crystal	symmetry	system	method	remark	(0/−1) level relative to the valence band maximum [eV]
Sr3In2P4	P-1	phosphorus self-interstitial	ML-HSE06 hybrid DFT	further charges may be stable	0.8
CaMg3SiN4	I41/a	Ni on Mg's site	ML-HSE06 hybrid DFT	further charges may be stable	2.4
ZnSnO3	R-3	tin-site nitrogen	ML-HSE06 hybrid DFT	further charges may be stable	2.6
MgZnSn2As4	I-4	tin-site aluminum	ML-r2SCAN+rVV10 with HSE06 band edges	further charges may be stable	0.0
CsZnBr3	P63/mmc	interstitial Br	ML-r2SCAN+rVV10 with HSE06 band edges	further charges may be stable	1.8
Cu3NbSe2Te2	Cmm2	antisite niobium on the copper sublattice	ML-r2SCAN with HSE06 band edges	further charges may be stable	1.4
CrCuSnSe3S	Pmm2	Bi on Sn's site	ML-r2SCAN+rVV10 with HSE06 band edges	further charges may be stable	0.2
Mg2CeNbO6	P21/c	Ti on Nb's site	ML-r2SCAN with HSE06 band edges	further charges may be stable	0.9